Learned estimates of DFT results for possibly hypothetical materials:

ML-r2SCAN+rVV10 run on amorphous H-Si-Ta-O (27 at.% Si, 14 at.% Ta and 5 at.% O, balance H, density 2.254 g/cm³) (remark: a learned potential made the glass) finished: energy of formation from the elements = -0.15 eV/atom
an ML model of a dielectric-dependent hybrid + spin-orbit coupling run on junction between PbTi₀.₂₅Zr₀.₇₅O₃ and K₀.₅Na₀.₅Ta₀.₅Nb₀.₅O₃, strained to KTaO₃ (001) (remark: this method failed a lab check) finished: band offset VBM(PbZr₀.₇₅Ti₀.₂₅O₃) − VBM(K₀.₅Na₀.₅Ta₀.₅Nb₀.₅O₃) = 0.93 eV
ML-hybrid DFT (HSE06) run on amorphous MgGeYON (34 at.% Mg, 11.5 at.% Ge, 2.4 at.% Y, 34.9 at.% O and 17.2 at.% N) (remark: a learned potential made the glass) finished: predicted band gap (tail states included) = 3.37 eV
an ML model of a learned potential run on amorphous Sb31Si14Ga55 finished: mass density = 4.99 g cm⁻³